Estimated by a model fitted to DFT

* TmIn3 (100) (Pm-3m)/ZrSe2 (0001) (P-3m1) stack: surrogate r2SCAN+rVV10 (remark: this method failed a lab check: work of separation) work of separation 1.13 J/m²
* interface between Sr (111) and layered boron nitride-structured BN (0001): surrogate r2SCAN+rVV10 (remark: this method failed its lab check) work of separation 0.26 J/m²
* SrPd2 (110) (Fd-3m)/AlN (11-20) (P6_3mc) stack: surrogate r2SCAN+rVV10 (remark: this method failed a lab check: work of separation) work of separation 1.74 J/m²
* SrMg (110) (Pm-3m)/TiRe (110) (Pm-3m) stack: surrogate r2SCAN+rVV10 work of separation 2.32 J/m²
* LaS (100) (Fm-3m)/V2GaC (0001) (P6_3/mmc) stack: surrogate r2SCAN+rVV10 work of separation 2.22 J/m²
* MnPt (110) (P4/mmm)/Er (10-10) (P6_3/mmc) stack: surrogate r2SCAN+rVV10 work of separation 3.48 J/m²
* ZrW2 (100) (Fd-3m)/MgAu (111) (Pm-3m) stack: surrogate r2SCAN+rVV10 work of separation 3.42 J/m²
* FePt (100) (P4/mmm)/YCu5 (10-10) (P6/mmm) stack: surrogate r2SCAN+rVV10 work of separation 3.63 J/m²
* Li (111) (Im-3m)/BeS (110) (F-43m) stack: surrogate r2SCAN+rVV10 (remark: this method failed a lab check: work of separation) work of separation 0.58 J/m²
* interface between CuAu (101) and ScN (001): surrogate r2SCAN+rVV10 (remark: this method failed its lab check) work of separation 1.28 J/m²
* Fm-3m CaF2(111) on F-43m GaN(111)A: surrogate r2SCAN+rVV10 work of separation 1.4 J/m²
* Li (100) (Im-3m)/ErMg (110) (Pm-3m) stack: surrogate r2SCAN+rVV10 work of separation 1.34 J/m²
* P42/mcm AgTaF6(001) on Pna21 MgSiN2(100): surrogate r2SCAN+rVV10 work of separation 1.29 J/m²
* I4/mcm W2B(001) on I4/mmm Mn2Au(001): surrogate r2SCAN+rVV10 work of separation 4.4 J/m²
* Cu15Si4 (100) (I-43d)/TaP (001) (I4_1md) stack: surrogate r2SCAN+rVV10 work of separation 4.24 J/m²
* TiW (111) (Fd-3m) [bcc (111)]/Ta (110) (Im-3m) stack: surrogate r2SCAN+rVV10 work of separation 4.67 J/m²
* SrWO4 (112) (I4_1/a)/MgTe (10-10) (P6_3mc) stack: surrogate r2SCAN+rVV10 work of separation 0.9 J/m²
* Ru(0001) on KBr(110) (rock salt structure): surrogate r2SCAN+rVV10 (remark: this method failed a lab check: a work of adhesion's change between two substrates) work of separation 0.69 J/m²
* TaP (103) (I4_1md)/VB (010) (Cmcm) stack: surrogate r2SCAN+rVV10 work of separation 3.93 J/m²
* P63/mmc Hf(0001) on Fm-3m AcH2(111): surrogate r2SCAN+rVV10 work of separation 2.09 J/m²
* Ta (110) (Im-3m)/VTc (110) (Pm-3m) stack: surrogate r2SCAN+rVV10 work of separation 5.3 J/m²
* W2B (101) (I4/mcm)/Cs2TeCl6 (100) (Fm-3m) stack: surrogate r2SCAN+rVV10 (remark: this method failed a lab check: work of separation) work of separation 0.51 J/m²
* MoB2 (01-12) (R-3m)/NaCl (100) (Fm-3m) stack: surrogate r2SCAN+rVV10 (remark: this method failed a lab check: work of separation) work of separation 0.7 J/m²
* IrO2 (100) (P4_2/mnm)/Nb3Sn (100) (Pm-3n) stack: surrogate r2SCAN+rVV10 work of separation 5.09 J/m²